Estimated by a model fitted to DFT

At the ML-predicted HSE06 hybrid DFT level, a substitutional Si impurity at the Cd site complexed with a Co interstitial in sphalerite-type CdTe (remark: shallow levels aren't counted) shows a transition level below conduction band (+3/+1) of 0.69 eV.